Estimates for ideal, clean interfaces

Fm3̄m Co₂MnGa (100) grown on Pmc2₁ InGaN₂ (100) [wurtzite (11-20)] | estimated r2SCAN+rVV10 (remark: this method failed a lab check: work of separation) | ideal work of separation: 3.08 J m⁻²
Fm3̄m Ag (110) grown on Pna2₁ BiInO₃ (100) | estimated r2SCAN+rVV10 (remark: this method failed a lab check: work of separation) | ideal work of separation: 1 J m⁻²
F-43m BAs(111)B on R-3m KYS2(0001) | estimated r2SCAN+rVV10 | ideal work of separation: 0.39 J m⁻²
I4/mcm V₅Si₃ (100) grown on F4̄3m YNiBi (110) | estimated r2SCAN+rVV10 (remark: this method failed a lab check: work of separation) | ideal work of separation: 2.7 J m⁻²
Cmc2₁ MoP₂ (010) grown on I4₁/amd LuVO₄ (110) | estimated r2SCAN+rVV10 (remark: this method failed a lab check: work of separation) | ideal work of separation: 0.6 J m⁻²
I4/mmm In(101) on P-3m1 PtTe2(0001) | estimated r2SCAN+rVV10 | ideal work of separation: 0.63 J m⁻²
P63/mmc K3P(10-10) on Fd-3m Mg2GeO4(111) | estimated r2SCAN+rVV10 | ideal work of separation: 1.59 J m⁻²
R3̄m PtCoO₂ (0001) grown on Fm3̄m CeO₂ (111) | estimated r2SCAN+rVV10 (remark: this method failed a lab check: work of separation) | ideal work of separation: 2.79 J m⁻²
P6/mmm LaGa₂ (0001) grown on Fm3̄m CaF₂ (111) | estimated r2SCAN+rVV10 (remark: this method failed a lab check: work of separation) | ideal work of separation: 0.56 J m⁻²
Fm3̄m YH₂ (111) grown on Fm3̄m K₂Se (111) | estimated r2SCAN+rVV10 (remark: this method failed a lab check: work of separation) | ideal work of separation: 0.24 J m⁻²
P6₃/mmc TlInS₂ (0001) grown on P6̄m2 GaSe (0001) | estimated r2SCAN+rVV10 | ideal work of separation: 0.21 J m⁻²
Ir(001) on SrO(110) (rock salt structure) | estimated r2SCAN+rVV10 (remark: this method failed a lab check: a work of adhesion's change between two substrates) | ideal work of separation: 1.84 J m⁻²